| Compound | Space group | System | Method | E_form [eV] |
|---|---|---|---|---|
| K2CaCdAs2 | P-4m2 | neutral As vacancy, As-rich | ML-r2SCAN+rVV10 | 3.19 |
| monoclinic K2Mn3S4 | P2/c, #13 | neutral sulfur vacancy, at the S-rich extreme | ML-r2SCAN+rVV10 | 3.94 |
| orthorhombic SrZn2As2 | Pnma, #62 | neutral strontium vacancy, at the Sr-rich extreme | ML-r2SCAN | 3.34 |
| monoclinic Sb2PSe2 | C2/m, #12 | neutral selenium vacancy, at the Se-rich extreme | ML-r2SCAN | 1.42 |
| rhombohedral Ce2TeSe2 | R-3m, #166 | neutral tellurium vacancy, at the Te-rich extreme | ML-r2SCAN+D4 | 4.12 |
| hexagonal Sc2CrRh3 | P63/mmc, #194 | neutral rhodium vacancy, at the Rh-rich extreme | ML-r2SCAN | 2.45 |
| tetragonal Ba3GaO5 | P4/ncc, #130 | neutral oxygen vacancy, at the O-rich extreme | ML-r2SCAN+rVV10 | 0.04 |
| rhombohedral Ga3Te4 | R-3m, #166 | neutral tellurium vacancy, at the Te-rich extreme | ML-r2SCAN+rVV10 | 1.34 |